Estimated by a model fitted to DFT

At the estimated HSE06 level, a Li_i interstitial beside a Be_i interstitial in alpha-quartz SiO2 (P3221) (remark: shallow levels aren't counted) shows a transition level below conduction band (+3/+1) of 4.02 eV.
According to ML-HSE06, a single F atom replacing O next to Hf at an interstitial site in HfZrO4 (Pc) (an ordered alloy) has a binding energy (positive if they attract) (between neutral defects) of 0.77 eV.
At the estimated r2SCAN level, the 0 state of Co_Si–V_Si pair in SiC (4H) shows an energy barrier for diffusion (excluding formation) of 4.13 eV.
At the ML-HSE06 hybrid DFT level, vanadium (V, which isn't a vacancy) on C's site next to interstitial N in C (Fd-3m) (remark: shallow levels aren't counted) shows a transition level ε(0/+1) measured from the VBM of 1.17 eV.
According to estimated r2SCAN, interstitial Si in charge state 0 in WSe2 (P63/mmc) (bulk 2H) has an activation energy for migration of 1.03 eV.
According to surrogate r2SCAN, S(i)(+2) in bixbyite Y2O3 has a long-range migration barrier of 1.58 eV.
At the surrogate r2SCAN level, C substituting P and migrating via a P vacancy with charge 0 in InP (F-43m) (zinc-blende) shows a diffusion barrier of 2.12 eV.
At the ML-estimated HSE06 level, Cl replacing an O atom next to Si at a Zn site in wurtzite ZnO shows a binding energy (positive if they attract) (Cl_O(+1) + Si_Zn(+2) → Cl_O–Si_Zn(+3)) of -1.72 eV.
According to estimated r2SCAN, the interstitial Fe atom with charge +1 in wurtzite AlN has a hopping barrier for long-range diffusion of 1.22 eV.
At the surrogate HSE06 level, the 1NN complex of the Mg_Ga substitutional defect with substitutional Fe on the Ga site in zinc-blende GaAs (remark: shallow levels aren't counted) shows a 0/-1 thermodynamic level (from VBM) of 0.15 eV.
According to ML-estimated HSE06, the Fe_Al-N_O pair in rhombohedral LaAlO3 has a fixed-charge binding energy for Fe_Al(+2) + N_O(+4) → Fe_Al–N_O(+6) of -0.59 eV.
According to estimated HSE06, a Mg_Zr substitution next to P in place of one O atom in monoclinic ZrO2 has a neutral binding energy of 4.28 eV.
At the ML-HSE06 level, Hf on In's site next to W on In's site in bixbyite In2O3 (remark: shallow levels aren't counted) shows an energy of the +4/+3 transition above the valence band top of 2.22 eV.
At the surrogate HSE06 level, the first-neighbour pair formed by an interstitial K atom and Mg at a site normally held by B in hexagonal BN (remark: shallow levels aren't counted) shows a ε(+1/0) above the valence band maximum of 1.17 eV.
According to ML-predicted HSE06, Se on Si's site next to interstitial Cu in diamond cubic Si has a binding energy of the +1 complex of 0.64 eV.
At the surrogate HSE06 level, the first-neighbour pair formed by Ag at a site normally held by Ga and substitutional Y on the Ga site in zinc-blende GaSb (F-43m) shows a binding energy for all-neutral constituents of 0.09 eV.
According to surrogate HSE06, the Mg_Mo-Mn_Mo pair in bulk 2H-MoS2 (remark: shallow levels aren't counted) has a thermodynamic charge transition level (-1/-2) from the valence band of 0.68 eV.
According to ML-HSE06, Lu on the In sublattice and substitutional Li on the Ga site side by side in In0.5Ga0.5As, with In and Ga in alternate (001) planes (the real alloy is mostly random) (remark: shallow levels aren't counted) has a 0/-1 ionization level above the VBM of 0.1 eV.
According to ML-r2SCAN, interstitially diffusing Mo with charge 0 in BAs (zinc-blende) has a migration barrier of 2.59 eV.
According to ML-HSE06, a complex of arsenic substituting for gallium and a Zr_Ga substitution in β-Ga2O3 (C2/m) has a neutral-state association energy of 0.21 eV.
According to ML-estimated HSE06, a nearest-neighbor pair of a V_O vacancy and a Mn_Hf substitution in monoclinic HfO2 (remark: shallow levels aren't counted) has a thermodynamic charge transition level (+1/0) from the valence band of 2.19 eV.
According to ML-predicted HSE06, Hf on Ga's site next to Sn on Ga's site in crystalline InGaZnO4, with Ga and Zn ordered in rows has a neutral binding energy of -0.26 eV.
At the ML-predicted HSE06 level, the B_Si-Zr_Si pair in β-Si3N4 shows a binding energy (positive if they attract) (B_Si(-1) + Zr_Si(-2) → B_Si–Zr_Si(-3)) of -0.56 eV.
At the surrogate HSE06 level, Sn occupying one La site and Ni at an interstitial site on neighbouring sites in A-La2O3 (remark: shallow levels aren't counted) shows a ε(+3/+2) − E_V of 2.15 eV.
According to ML-estimated HSE06, a nearest-neighbor pair of Ga on the Al site and Fe substituting for Al in α-Al2O3 has a charge-conserving binding energy for Fe_Al(+1) + Ga_Al(0) → Fe_Al–Ga_Al(+1) of 0.05 eV.
According to ML-estimated HSE06, F on O's site next to Sb on Si's site in sinoite (Si2N2O) has a binding energy for all-neutral constituents of 4.47 eV.
According to ML-estimated HSE06, interstitial Zr diffusion in ZnS (F-43m) (zinc-blende, charge +2) has a migration barrier of 1.34 eV.
According to ML-predicted HSE06, Ba on the Ga sublattice as a nearest neighbour of the Ta-on-Ga substitution in zinc-blende GaP (remark: shallow levels aren't counted) has a +1/0 level relative to the VBM of 1.19 eV.
According to surrogate HSE06, Se on the Ge sublattice and substitutional In on the Si site side by side in SiGe, ordered as zinc blende (the real alloy is random) has a binding energy (positive if they attract) (Fermi level at the valence band's top) of 1.21 eV.